Estimates, from a fitted model

# ML-estimated formation enthalpy [eV per atom]; ML-estimated Debye temperature [K]; ML-estimated bulk modulus [GPa]
Ca6Ti3BrF23 is -3.84 377 53
BaSe4O13 is -1.06 259 29.1
Pr4Zr7Cd2N14 is -1.58 468 161
Rb2CS3 is -0.85 161 14.4
rhombohedral RuCO3 (R-3c) is -1.16 509 143
Fe2OAs (Fm-3m) is -0.74 331 116
La5O9 is -3.53 381 129
Ge2V (Fddd) is -0.17 483 133
GdGaBr3I3 is -1.31 119 14.2
Na10Hg3F16 is -2.51 287 45.7
orthorhombic SbTe3 (Cmcm) is -0.06 145 27.7
Sr2Ca9Mo3As2O25 is -2.80 432 82
AsAu is 0.03 161 63
As4Ag12S13 is -0.16 141 28.6
LaOs is -0.13 167 99
HfMg is -0.01 259 66
Ba6Sr3Ca2Ga4 is -0.29 151 19.4
K3NaMn3VO15 is -1.62 279 27.0
Ge4Bi2Se7 is -0.36 186 38.4
LaC6N9 is 0.01 330 35.7
Fe2ZrGa is -0.38 397 146
RuPbO4 is -1.11 312 120
LiNb4ClO13 is -2.33 401 81
CaH4WO6 is -1.87 332 45.0